# Predictions of a model fitted to DFT for possibly hypothetical materials

| crystal | space group | system | functional | remark | result |
|---|---|---|---|---|---|
| SrOsF6 | P-1 | - | ML-HSE | - | electronic dielectric constant 2.53 |
| BeIn2SiS4 | P-1 | - | ML-r²SCAN | - | electronic dielectric permittivity ε_el (r2SCAN meta-GGA) 7.38 |
| amorphous SiO2/HfO2 with a mixed-oxide dipole layer (75% Ra, 25% Y) | - | - | ML-r²SCAN | a learned potential made the glass; this method failed a lab check; the HfO2 is largely crystalline | Vth change -0.968 V |
| LuPtP | P-6m2 | - | ML-r²SCAN | - | estimated E_g 0.00 eV |
| melt-quenched amorphous C47Si33H14O6 (2.606 g/cc) | - | - | ML-r2SCAN+rVV10 | a learned potential made the glass | modulus of elasticity 232 GPa |
| trigonal Rb2Pb2Ti2O7 | P-3m1 | aluminum replacing titanium | an ML model of the study of a defect (r2SCAN, against HSE06's band edges, with one trapped carrier's self-interaction removed) | further charges may be stable | ΔE_f of the defect at midgap under optimal growth conditions for its formation 0.12 eV |
| V3Ir on CdS(10-10) | - | - | ML-r2SCAN with HSE06 band edges | this method failed a lab check | electron Schottky barrier 0.11 eV |
| a-Ta0.8Si0.2O2.4 gate dielectric on 3C-SiC | - | - | ML-r2SCAN with hybrid band edges | a learned potential made the glass; this method failed a lab check | conduction band offset (CBO, Ta0.8Si0.2O2.4 minus 3C-SiC) 1.48 eV |
| amorphous Te0.73Si0.27 | - | - | ML-r2SCAN+D3 | a learned potential made the glass | formation energy 0.03 eV atom⁻¹ |
| monoclinic K3TlCl6 | P21/c | - | ML-r2SCAN+rVV10 | - | ΔH_f -1.80 eV atom⁻¹ |
| P63/mmc Cr2AlC(10-10) on Imma Zn2SnO4(001) [spinel (100)] | - | - | ML-r2SCAN+rVV10 with HSE06 band edges | this method failed a lab check | electron Schottky barrier 0.01 eV |
| orthorhombic Ba3Ta6Mn3O23 | Pbcm | - | ML-HSE | - | electronic dielectric constant 4.71 |
| ZnSc2S4 | Fd-3m | Zr on Sc's site | ML-DD-RSH-CAM | further charges may be stable | donor level (0/+1) above E_v 1.98 eV |
| K0.5Na0.5Ta0.75Nb0.25O3–PbSn0.25Ti0.75O3 heterointerface, pseudomorphic on SrTiO3(001) | - | - | an ML model of a dielectric-dependent hybrid with spin–orbit coupling | this method failed a lab check | valence band offset of K0.5Na0.5Ta0.75Nb0.25O3 with respect to PbSn0.25Ti0.75O3 -1.20 eV |
| YInO3–LaGa0.25Sc0.75O3 heterointerface, pseudomorphic on Ba0.5Sr0.5TiO3(001) | - | - | an ML model of a dielectric-dependent hybrid with spin–orbit coupling | this method failed a lab check | valence band offset of YInO3 with respect to LaGa0.25Sc0.75O3 0.17 eV |
| orthorhombic CuAuCrO5(100) slab | Pnma | - | ML-r²SCAN | - | E_surf 0.31 J m⁻² |
| triclinic ordered Al2Si1.5Ge0.5O7(1-10) slab | P-1 | from the bulk band edges | ML-r²SCAN | - | ionisation energy 8.28 eV |
| hexagonal Sr4MgSiS2Se | P63/mmc | - | ML-r2SCAN+rVV10 | - | modulus of rigidity (G) 32.6 GPa |
| triclinic arsenic dioxide | P-1 | - | ML-HSE | - | electronic dielectric constant 3.50 |
| cubic LaRh2(110) grown on triclinic HfZrO4(101) [baddeleyite (-101)] | - | - | ML-r2SCAN+rVV10 | this method failed a lab check | ideal work of separation 2.09 J m⁻² |
| YSc(BO3)2 | R-3 | at 300 K | ML-r²SCAN | - | isotopically pure lattice thermal conductivity 8.9 W/m·K |
| Ruddlesden-Popper Sr2MnO4 | - | - | ML-r²SCAN | - | estimated E_g 1.26 eV |
| 1L TiS3 in contact with Hf(10-10) | - | - | ML-r2SCAN+rVV10 | - | energy per unit area to separate the interface into unrelaxed slabs 6.82 J m⁻² |
| monoclinic PdPo7O16 | C2 | - | ML-r²SCAN | - | static ε_r 43.1 |